Properties predicted by machine learning.

compound  space group  system  functional  remark  result
ScTi3Se6S2  P-3m1, trigonal  neutral missing S atom, S-rich  ML-r²SCAN+rVV10  -  formation energy 2.35 eV
Li4Sc4MnAl3Ga2  P4/n, tetragonal  -  ML-r2SCAN meta-GGA  -  E_form -0.34 eV/atom
amorphous Sb53Ge11Te36  -  -  ML-r²SCAN with HSE06's shift  a learned potential made the glass; this method failed a lab check  estimated Tauc optical gap 0.32 eV
Li2GdIO6  R-3, rhombohedral  at 300 K  ML-r2SCAN meta-GGA  -  κ_lat without phonon-isotope scattering 3.7 W/m·K